crystal & space group & case & theory & result \\
\hline
Ba3Fe2TiO9 & P-3m1 & (10-12) surface & ML-DFT (r2SCAN) & work function 5.05 eV \\
YNi$_{3}$Ru$_{2}$ & No. 129 & - & ML-DFT (r2SCAN) & shear modulus 73 GPa \\